Estimates, from a fitted model

# ML-estimated static dielectric constant
YTiNbO6: 25
H2MoO4: 8
Cu6PrP5O20: 8.0
Nb4FeNiO12: 28
Ba4V6GeS2O19: 11
Li4O12Si3Zr2: 10
AlTlInSb3: 20
LuWClO4: 9
YAgSe2: 15
MgLi4(NO3)2: 7.4
Rb2Fe3S4: 11
LuFO: 12
EuBiO3: 27
K2Be2Si2O7 (Pnn2): 6.1